Surrogate-model predictions

## P42/mnm IrO2(110) on Immm Na2PtO2(010)
ML-estimated r2SCAN+rVV10 results
remark: this method failed a lab check: work of separation
work per unit area to separate the interface into two free surfaces: 1.63 J/m^2

## cubic C(100) on Lu2Si2O7(110)
ML-estimated r2SCAN+rVV10 results
work per unit area to separate the interface into two free surfaces: 1.19 J/m^2

## P21/c Pt5Se4(001) on P63mc Ru7B3(11-20)
ML-estimated r2SCAN+rVV10 results
work per unit area to separate the interface into two free surfaces: 2.68 J/m^2

## PdCoO2(01-15) on CaS(100)
ML-estimated r2SCAN+rVV10 results
remark: this method failed a lab check: work of separation
work per unit area to separate the interface into two free surfaces: 1.09 J/m^2